Formula  Space group  Case  Theory  Remark  Result
ScPtIn2  Cmcm  -  ML-r²SCAN  -  elastic shear modulus 40.5 GPa
KBeAlAsSb  Imm2  -  ML-r2SCAN+rVV10  -  bulk elastic modulus 38.6 GPa
Ca2SiSe4  Ama2  -  ML-r²SCAN  -  predicted VBM–CBM gap 2.80 eV
Y2Sc2Ag2Sn2Te9  P2/c  -  ML-r2SCAN+rVV10  -  hole eff. mass 0.41 m₀
TaMnGa (211) surface  Imma  -  ML-r²SCAN  -  vacuum work function 4.28 eV
SrCl6Ge6  P6/mmm  -  ML-PBEsol  -  electrical resistivity at 300 K 49 μΩ cm
C13H24ClNO  P-1  (011) surface  ML-r²SCAN  -  ionization potential 5.43 eV
KLiTi2H2F12  P1  -  ML-r²SCAN  -  bulk elastic modulus 15.4 GPa
NaDyO2  Fd-3m  neutral O vacancy, O-rich  ML-r²SCAN  -  E_f 7.20 eV
Ti2Pd on top of CdS(0001)  -  -  ML-r²SCAN  -  γ_int -0.70 J/m²
NdO0.91N0.39 in contact with Si  -  -  ML-r2SCAN with hybrid band edges  a learned potential made the glass; this method failed a lab check; 4f levels left out  electron barrier height 0.75 eV
ZnInPTe  R3m  -  ML-DD-RSH-CAM with spin-orbit coupling  -  predicted VBM–CBM gap 1.34 eV
amorphous calcium-cobalt (78 at.% Ca and 22 at.% Co)  -  -  ML-r²SCAN  a learned potential made the glass  mass density 2.15 g cm⁻³
Sn(101)/1L-PtS2 contact  -  -  ML-r2SCAN+rVV10  -  work of adhesion W_adh for rigid separation 0.48 J/m²
melt-quenched amorphous Si21B19.4O37N22.7  -  -  ML-r2SCAN with HSE06's shift  a learned potential made the glass; this method failed a lab check  predicted optical band gap (Tauc) 5.25 eV
CuCoO3  R-3  Cu migration by the interstitial mechanism, charge: 1, path: the easiest  ML-r2SCAN on a learned potential's paths  -  Em 0.87 eV